Please note that all values here are machine-learned estimates of the indicated method's results, not actual calculations or measurements. Some random noise has been added.

Based on ML-estimated r2SCAN, the relaxed work of separation (cost per unit area of detaching the film, with the impurity on the more favourable face) for Sn(100) deposited over Al at a dose of 8.7e14 cm^-2 on Si3N4(0001) (β-silicon nitride structure) (remark: not checked against measurements) is estimated at about 1.0 J/m2.
Modelling an overlayer of CuPd(110) on Hf-ended SrHfO3(101) (orthorhombic perovskite structure) with B at an areal density of 7.5 nm^-2 at the buried interface (remark: not checked against measurements) with ML-estimated r2SCAN, one finds that the film-substrate work of separation (including relaxation, with the impurity remaining on the surface where it is more stable) is 1.6 J/m².
Entry for an interstitial Sc atom at the boundary between Si(111) and a film of Sb (remark: an idealized interface): ML-estimated r2SCAN dopant segregation energy = -2.6 eV.
For TiAl(101) on HfO2(111) (baddeleyite structure) with B at an areal density of 4.1 nm^-2 where the two meet (remark: this method failed a lab check: a work of adhesion's change between two substrates), we find the ML-estimated r2SCAN+rVV10 relaxed separation work to be about 1.4 J/m².
In ML-estimated HSE06, the complex binding energy (sum of the two neutral formation energies minus that of the neutral pair) associated with the nearest-neighbour pair of substitutional C on the S site and an interstitial B atom in bulk 2H-WS2 is 2.80 eV.
The ML-estimated HSE06 data give the binding energy (separated minus paired, all defects neutral) for the Ag-on-Ti substitution directly beside F at an interstitial site in TiO2 (P42/mnm) as 0.77 eV.
The interfacial segregation energy for Zn at an interstitial site at the Si(001) face beneath a layer of BaSi6 (relaxed from COD 8103027) (remark: an idealized interface), according to ML-estimated r2SCAN, is -1.8 eV.
We report the ML-estimated r2SCAN relaxed work of adhesion for a layer of Sc(0001) on a substrate of TaN-ended Ta2N(11-21) (ε-Fe2N structure) with 5.9 atoms of F per square nanometre sandwiched between them (remark: not checked against measurements) as 2.5 J/m².
Our ML-estimated r2SCAN+rVV10 estimate of the work of separation (relaxed, with the impurity staying on whichever surface gives the lower energy) for Sb(0001) on CuAl2-type W2B(101) with 3.0 atoms of F per square nanometre trapped beneath the film (remark: this method has passed no lab check, and failed one on pairs that react) is about 1.4 J/m2.
When Cu(001) in contact with Ta3N5(110) (pseudobrookite structure) across an interface containing an amount of S equivalent to 0.88 ML (remark: not checked against measurements) is treated with ML-estimated r2SCAN, the work of separation after relaxation is 0.1 J/m².
When Nb(110) bonded to Nb2O5(111) (B-type pentoxide structure) with 0.85 ML of B in between (remark: this method failed a lab check: a work of adhesion's change between two substrates) is treated with ML-estimated r2SCAN+rVV10, the work of separation is 1.5 J/m².
Going by ML-estimated r2SCAN, the segregation energy for one Se atom in place of a host Si atom at the plane of contact between ZrGe and Si(001) (remark: an idealized interface) should be -3.04 eV.
Here the pair dissociation energy (energy needed to split the neutral pair into isolated neutral defects) for a pair of adjacent defects in Ge comprising a single La atom replacing Ge and an extra Na atom between lattice sites is given by ML-estimated HSE06 as 1.50 eV.
[ML-estimated HSE06] The pair binding energy (energy of the isolated neutral defects minus that of the neutral pair) for a pair of adjacent defects in bixbyite Sc2O3 comprising vanadium at a site normally held by Sc and a single Co interstitial is 2.2 eV.
